These calculated values have been blurred a little, so none is exact

Substitutional fluorine on the oxygen sublattice next to nitrogen on the oxygen site in tetragonal rutile SnO2 was studied in approximate HSE06 (remark: F_O–N_O(+5) may not be converged; the host may rearrange around F_O–N_O(+5); N_O(+4) may not be converged; the host may rearrange around N_O(+4)), where its reaction energy gain for F_O(+1) + N_O(+4) → F_O–N_O(+5) equals -0.82 eV.

Within approximate HSE06, the B vacancy beside an As vacancy in cubic BAs [F-43m] (remark: v_As–v_B can rearrange into a lower defect; v_As(-1) can rearrange into a lower defect) is found to have a complex binding energy with E_F at the conduction band's bottom of 1.85 eV.

The As_Ga-Sn_Ga complex in zinc-blende GaAs [F-43m] was studied in approximate HSE06, where its binding energy (positive if they attract) (Fermi level at the conduction band's bottom) equals 0.23 eV.

Within approximate HSE06, a Si interstitial beside B at a Si site in silicon is found to have a binding energy (positive if they attract) (B_Si(-1) + Si_i(+2) → B_Si–Si_i(+1)) of 1.1 eV.

The As_Si-Mg_Si complex in 4H-SiC was studied in approximate HSE06, where its association energy for As_Si(+1) + Mg_Si(0) → As_Si–Mg_Si(+1) equals 0.44 eV.

The 1NN complex of a vacancy on the O sublattice with the O vacancy in tetragonal SrTiO3 [I4/mcm] was studied in approximate HSE06 (remark: sensitive to the host's soft mode; the perfect host can distort, which the reference lacks; v_O–v_O(+4) may not be converged), where its charge-neutral pair binding energy equals 0.09 eV.

Li on Zn's site next to Li on Zn's site in zinc-blende ZnSe [F-43m] was studied in approximate HSE06, where its binding energy (positive if they attract) (between neutral defects) equals 0.58 eV.

Interstitial F next to interstitial H in hexagonal GaN was studied in approximate HSE06 (remark: F_i–H_i(+2) can rearrange into a lower defect; F_i–H_i can rearrange into a lower defect; F_i can rearrange into a lower defect), where its pair binding energy at total charge +2 equals -0.07 eV.

Hf substituting for Y adjacent to Ge at a site normally held by Y in bixbyite Y2O3 was studied in approximate HSE06, where its binding energy at E_F = mid-gap equals -0.15 eV.

Within approximate HSE06, the Sn-on-Ga substitution as a nearest neighbour of the Al_Ga substitutional defect in InGaZnO4 [P2/m] (an ordered alloy) is found to have a complex binding energy with E_F at the valence band's top of 0.17 eV.

A complex of a tellurium vacancy and a V_Te vacancy in zinc-blende ZnTe was studied in approximate HSE06 (remark: v_Te–v_Te can rearrange into a lower defect; v_Te can rearrange into a lower defect), where its binding energy when E_F lies at the conduction band's bottom equals 0.73 eV.

The Mo monovacancy directly beside the Ti-on-Mo substitution in molybdenite (MoS2) [P63/mmc] was studied in approximate HSE06 (remark: Ti_Mo–v_Mo(-3) may not be converged), where its binding energy (positive if they attract) (Ti_Mo(-2) + v_Mo(-1) → Ti_Mo–v_Mo(-3)) equals 0.21 eV.

Within approximate HSE06, the nearest-neighbour configuration of the Al_Hf substitutional defect and F substituting for O in monoclinic HfO2 is found to have a complex binding energy, Al_Hf(0) + F_O(+1) → Al_Hf–F_O(+1) of 0.49 eV.

The Mg_C-Si_C pair in diamond was studied in approximate HSE06, where its binding energy (positive if they attract) (between neutral defects) equals 2.88 eV.

Mg at a site normally held by Ga and the Sn-on-Ga substitution on neighbouring sites in monoclinic Ga2O3 was studied in approximate HSE06, where its fixed-charge binding energy for Mg_Ga(-1) + Sn_Ga(+1) → Mg_Ga–Sn_Ga(0) equals 0.56 eV.

A single Al atom replacing Ge in the first coordination shell of a single H interstitial in alpha-quartz GeO2 was studied in approximate HSE06, where its binding energy (positive if they attract) (Al_Ge(0) + H_i(+1) → Al_Ge–H_i(+1)) equals 0.58 eV.